Si(100) covered by TaB₂, with segregated Ge was studied in ML-DFT (r2SCAN), where its interfacial energy σ equals 1.40 J/m2. Within ML-DFT (r2SCAN), Si(100) covered by Mg₂Er is found to have an interfacial energy σ of -0.17 J/m2. Within ML-DFT (r2SCAN), AlN(10-10) covered by VNi₃ is found to have an interfacial energy σ of 2.46 J/m2. Within ML-DFT (r2SCAN), c-BN(001) covered by CaBi₂ is found to have an interfacial energy σ of 3.67 J/m2. Si(100) covered by TaNi₃ was studied in ML-DFT (r2SCAN), where its interfacial energy σ equals 0.23 J/m2. Within ML-DFT (r2SCAN), Cd₂SeTe(001) covered by Zr₃Ir is found to have an interfacial energy σ of -0.47 J/m2. Within ML-DFT (r2SCAN), HfN on GaP(001) is found to have an interfacial energy σ of 1.17 J/m2. In₂AsP(001) covered by Zr₃Ir was studied in ML-DFT (r2SCAN), where its interfacial energy σ equals -0.80 J/m2. InP(100) covered by GdB₂ was studied in ML-DFT (r2SCAN), where its interfacial energy σ equals -0.26 J/m2. H-terminated diamond(111) covered by V₂B₃ was studied in ML-DFT (r2SCAN), where its interfacial energy σ equals 2.25 J/m2. Within ML-DFT (r2SCAN), BAs(001) covered by La₂Ni₃ is found to have an interfacial energy σ of -1.18 J/m2. diamond(100) covered by TiAl was studied in ML-DFT (r2SCAN), where its interfacial energy σ equals 2.78 J/m2. O-terminated diamond(111) covered by YRh₂ was studied in ML-DFT (r2SCAN), where its interfacial energy σ equals -3.73 J/m2. InP(100) covered by YAs was studied in ML-DFT (r2SCAN), where its interfacial energy σ equals 0.24 J/m2. Within ML-DFT (r2SCAN), GaN(000-1) covered by NbIr is found to have an interfacial energy σ of 1.05 J/m2. Within ML-DFT (r2SCAN), ZnO(0001) covered by LaNi₅ is found to have an interfacial energy σ of -2.10 J/m2. NbSi2 on AlN(0001) was studied in ML-DFT (r2SCAN), where its interfacial energy σ equals 2.65 J/m2. Within ML-DFT (r2SCAN), InGaP₂(001) covered by TiB is found to have an interfacial energy σ of 0.62 J/m2. Within ML-DFT (r2SCAN), F-terminated diamond(100) covered by Nb₅Sb₄ is found to have an interfacial energy σ of -2.79 J/m2. Within ML-DFT (r2SCAN), α-Ga₂O₃(0001) covered by Sc₃RuC₄ is found to have an interfacial energy σ of -4.02 J/m2. c-BN(001) covered by Yb was studied in ML-DFT (r2SCAN), where its interfacial energy σ equals 2.07 J/m2. Within ML-DFT (r2SCAN), 6H-SiC(000-1) covered by V₃Ir is found to have an interfacial energy σ of 2.09 J/m2. Within ML-DFT (r2SCAN), Si(111) covered by RhSn, with segregated N is found to have an interfacial energy σ of -0.15 J/m2. Within ML-DFT (r2SCAN), YAs on AlGaN2(0001) is found to have an interfacial energy σ of 1.37 J/m2.